The following values are all machine-learning estimates of the named functional's results, rather than calculations or measurements. Some random noise has been added.

Evaluating the pair dissociation energy (energy needed to split the neutral pair into isolated neutral defects) for the V_W defect in the first coordination shell of an extra N atom on the monolayer in monolayer WS2 with ML-HSE06 gives 1.8 eV.
The value we adopt for the ML-HSE06 neutral complex binding energy of a pair of adjacent defects in rutile GeO2 comprising substitutional Sb on the O site and interstitial Ru is about 1.9 eV.
If ML-r2SCAN is used for a substitutional Be atom where TaGe2 meets Ge(111) (remark: an idealized interface), the resulting best-site segregation energy is -0.4 eV.
Note that the ML-HSE06 pair binding strength (energy by which the neutral pair lies below its separate neutral constituents) for a complex of the Fe_In substitutional defect and Nb at an interstitial site at nearest-neighbour separation in InGaAs2 (P-4m2) is 1.7 eV.
For the neutral-pair binding energy (positive when the pair is more stable than its separate neutral parts) for HfSiO4 (I41/amd) containing Sb substituting for O and the H-on-O substitution as nearest neighbours, the ML-HSE06 value is about 0.0 eV.
ML-HSE06 | the Li interstitial immediately neighbouring Mg on a host lattice site in diamond (remark: all defects neutral) | pairwise binding energy | about 5.0 eV
With exchange and correlation described by ML-r2SCAN+rVV10, the relaxed separation energy per unit area for Pt(001)/baddeleyite-type HfO2(-111) with an amount of Cl equivalent to 0.94 ML between film and substrate (remark: this method failed a lab check: a work of adhesion's change between two substrates) is 1.0 J/m².
ML-HSE06 predicts the binding energy (energy released when two neutral defects form a neutral pair) for a single Pt atom replacing Ge and one Te atom in place of a host Ge atom side by side in Ge (Fd-3m) to be about 1.9 eV.
The energy of segregation (dopant at the optimal interface site minus dopant in the semiconductor) obtained with ML-r2SCAN for the Na_i defect in the interfacial region of ScRh3/Si(001) (remark: an idealized interface) is -1.0 eV.
For Te on the S sublattice and the Bi_S substitutional defect side by side in monolayer MoS2, the ML-HSE06 binding energy (neutral pair relative to its separate neutral parts, positive if bound) is -0.09 eV.
Note that the ML-HSE06 defect-pair binding energy (all species neutral, positive for attraction) for a complex of the Zn-on-C substitution and a substitutional Zr atom at nearest-neighbour separation in diamond is about 2.8 eV.
For the association energy (energy released on pairing, with all species neutral) of a single Cd atom replacing Ge and one Cr atom in an interstitial position on neighbouring sites in SiGe, ordered as zinc blende (the real alloy is random), ML-HSE06 yields about 1.97 eV.
The ML-HSE06 result for the pair binding energy (energy of the isolated neutral defects minus that of the neutral pair) of a single Nb interstitial as a nearest neighbour of substitutional Al on the Si site in SiC (P63mc) is about 3.53 eV.
According to ML-r2SCAN, the film-substrate work of separation (including relaxation, with the impurity remaining on the surface where it is more stable) for TiSi-ended Mn5Si3-type Ti5Si3(10-11) covered first with 13.1 atoms/nm² of H and then with Cu(001) (remark: not checked against measurements) equals 1.7 J/m².
